ML estimates (not first-principles results)

crystal & method & remark & static dielectric constant \\
\hline
a-Hf-Y-O (cation ratio Hf:Y = 75:25) & ML-DFT-r2SCAN & a learned potential made the glass & 19 \\
amorphous B63C14N13H10 at 2.468 g/cm³ & ML-DFT-r2SCAN & a learned potential made the glass & 12 \\
a-Ti25.6Mg14.4O48.6N11.4 & ML-DFT-r2SCAN & a learned potential made the glass & 24 \\
amorphous Nb57Zr27Al8Ta8 oxide & ML-DFT-r2SCAN & a learned potential made the glass & 21 \\
amorphous Ta-doped Al2O3 (18 cation % Ta) & ML-DFT-r2SCAN & a learned potential made the glass & 10 \\
a-Zr-Sc-Ta-Mg-O (cation ratio Zr:Sc:Ta:Mg = 44:30:16:10) & ML-DFT-r2SCAN & a learned potential made the glass & 22 \\
a-Si-P-Al-O (cation ratio Si:P:Al = 60:25:15) & ML-DFT-r2SCAN & a learned potential made the glass & 4.1 \\
amorphous In70Zn21Hf5As4 oxide & ML-DFT-r2SCAN & a learned potential made the glass & 16 \\
amorphous silicon-selenium-sulfur (41 at.% Si, 29 at.% Se and 30 at.% S) & ML-DFT-r2SCAN & a learned potential made the glass & 6.0 \\
a-Sn-Ga-Ge-O (cation ratio Sn:Ga:Ge = 52:41:7) & ML-DFT-r2SCAN & a learned potential made the glass & 13 \\
a-Sc-Si-B-O (cation ratio Sc:Si:B = 45:31:24) & ML-DFT-r2SCAN & a learned potential made the glass & 9 \\
a-B36.1Mg10.2O32.2N21.5 & ML-DFT-r2SCAN & a learned potential made the glass & 5.9 \\